Surrogate-model predictions

| Compound | Symmetry | System | Theory | Remark | Result |
|---|---|---|---|---|---|
| 4H-silicon carbide | - | S-Mg pair (S_Si–Mg_Si) | estimated hybrid DFT (HSE06) | - | E_bind ((Mg_Si-S_Si)× formed from Mg_Si′′ + S_Si••, isolated defects minus complex) 2.13 eV |
| monoclinic hafnium dioxide | - | Mn-K pair (Mn_i–K_i) | surrogate hybrid DFT (HSE06) | - | E_bind ((K_i-Mn_i)••••• formed from K_i• + Mn_i••••, isolated defects minus complex) -0.64 eV |
| alpha-aluminium oxide | R-3c, no. 167 | Ni-Cd pair (Ni_i–Cd_Al) | surrogate hybrid DFT (HSE06) | shallow levels aren't counted | double donor level (2+/1+) above E_v 1.19 eV |